a-In0.62Zn0.26Sn0.08Hf0.04O1.43 by ML-r2SCAN+rVV10 (remark: a learned potential made the glass) -> volumetric mass density 6.76 g/cm³